# Surrogate-model predictions for real and hypothetical materials

Q: What does ML-r²SCAN+rVV10 give for the 1L-h-BN/Pt(111) interface?
A: The unrelaxed separation energy per unit area is 0.49 J m-2.

Task: estimate the ML-r²SCAN+rVV10 result for the 1L-PdS2/CoSi2(110) interface.
Answer: unrelaxed separation energy per unit area 1.70 J m-2

Task: estimate the ML-r²SCAN+rVV10 result for monolayer WSi2N4 on Sn(101).
Answer: unrelaxed separation energy per unit area 0.29 J m-2

Q: What does ML-r²SCAN+rVV10 give for monolayer GeSe on Ru(0001)?
A: The unrelaxed separation energy per unit area is 2.51 J m-2.

Q: What does ML-r²SCAN+rVV10 give for the 1L-WS2/PtTe2 interface?
A: The unrelaxed separation energy per unit area is 0.27 J m-2.

Task: estimate the ML-r²SCAN+rVV10 result for the 1L-PbI2/Cu3Au(111) interface.
Answer: unrelaxed separation energy per unit area 0.39 J m-2

Task: estimate the ML-r²SCAN+rVV10 result for the 1L-SnO/Rh(100) interface.
Answer: unrelaxed separation energy per unit area 2.68 J m-2

Task: estimate the ML-r²SCAN+rVV10 result for monolayer Sb2Te3 on Pb(111).
Answer: unrelaxed separation energy per unit area 0.45 J m-2

Q: What does ML-r²SCAN+rVV10 give for the 1L-SnS/Pd(100) interface?
A: The unrelaxed separation energy per unit area is 2.48 J m-2.

Task: estimate the ML-r²SCAN+rVV10 result for the 1L-α-In2Se3 (tetrahedral In down)/graphite interface.
Answer: unrelaxed separation energy per unit area 0.27 J m-2

Q: What does ML-r²SCAN+rVV10 give for the 1L-SnSe2/Ir(111) interface?
A: The unrelaxed separation energy per unit area is 2.80 J m-2.

Q: What does ML-r²SCAN+rVV10 give for the 1L-PtS2/Ir(100) interface?
A: The unrelaxed separation energy per unit area is 2.19 J m-2.